BaZr0.25Ge0.75O3/Ba0.5Sr0.5Sn0.25Ti0.75O3 heterostructure on Ba0.5Sr0.5Sn0.25Ge0.75O3(001) by an ML model of a dielectric-dependent hybrid + spin-orbit coupling (remark: this method failed a lab check) => hole barrier from the first layer into the second -0.02 eV